Estimated by a model fitted to DFT

ML-estimated r²SCAN+rVV10 gives tetragonal MoO2(100) with a tetragonal Co2B(101) overlayer an interfacial work of separation of 1.82 J/m².
ML-estimated r²SCAN+rVV10 predicts that face-centered cubic Ag(111) with a tetragonal Y2BiO2(103) overlayer has an interfacial work of separation of 1.15 J/m².
ML-estimated r²SCAN+rVV10 predicts that P6/mmm ScB2(0001) on Fm-3m ScAs(100) has an interfacial work of separation of 2.43 J/m².
ML-estimated r²SCAN+rVV10 predicts that P6/mmm YbSi2(10-11) on Pnma La2TiO5(001) (remark: this method failed a lab check: work of separation) has an interfacial work of separation of 1.25 J/m².
ML-estimated r²SCAN+rVV10 predicts that P63/mmc RhTe(10-10) on Ima2 Sr2In2O5(100) (remark: this method failed a lab check: work of separation) has an interfacial work of separation of 1.87 J/m².
ML-estimated r²SCAN+rVV10 predicts that tetragonal ThOS(001) with a cubic ScPd3(100) overlayer (remark: this method failed a lab check: work of separation) has an interfacial work of separation of 1.8 J/m².
ML-estimated r²SCAN+rVV10 gives cubic GaSb(111)B with a cubic PbS(111) overlayer an interfacial work of separation of 0.88 J/m².
ML-estimated r²SCAN+rVV10 predicts that apatite Ca5P3O12F(10-11) with an orthorhombic Mo2C(010) overlayer (remark: this method failed a lab check: work of separation) has an interfacial work of separation of 1.28 J/m².
ML-estimated r²SCAN+rVV10 predicts that monazite-type LaVO4(010) with a tetragonal Ti2N(111) overlayer (remark: this method failed a lab check: work of separation) has an interfacial work of separation of 2.53 J/m².
ML-estimated r²SCAN+rVV10 gives P63/mmc Ti2InN(0001) on 4H SiC(0001)B (remark: this method failed a lab check: work of separation) an interfacial work of separation of 6.44 J/m².
ML-estimated r²SCAN+rVV10 predicts that tetragonal BaCu2O2(001) with a cubic IrP3(100) overlayer has an interfacial work of separation of 1.71 J/m².
ML-estimated r²SCAN+rVV10 predicts that tetragonal Ba3In2O6(001) with a cubic YPd3(110) overlayer (remark: this method failed a lab check: work of separation) has an interfacial work of separation of 1.35 J/m².
ML-estimated r²SCAN+rVV10 gives monoclinic ScNbO4(010) with a cubic PtAl(100) overlayer (remark: this method failed a lab check: work of separation) an interfacial work of separation of 1.39 J/m².
ML-estimated r²SCAN+rVV10 gives cubic K2O(111) with a cubic Ca(100) overlayer (remark: this method failed a lab check: work of separation) an interfacial work of separation of 0.53 J/m².
ML-estimated r²SCAN+rVV10 predicts that orthorhombic Ba3P4(110) with a body-centered cubic Na(100) overlayer (remark: this method failed a lab check: work of separation) has an interfacial work of separation of 0.52 J/m².
ML-estimated r²SCAN+rVV10 gives orthorhombic ScAlN2(010) [wurtzite (10-10)] with a rhombohedral Zr3O(10-11) overlayer (remark: this method failed a lab check: work of separation) an interfacial work of separation of 2.18 J/m².